melt-quenched amorphous Ge37Te30Se24Sb9 was studied in ML-r2SCAN (remark: a learned potential made the glass), where its DC dielectric constant equals 27.4.
Within an ML model of a learned potential, melt-quenched amorphous Te44As27Bi11Si9S9 is found to have a density of 4.92 g/cm3.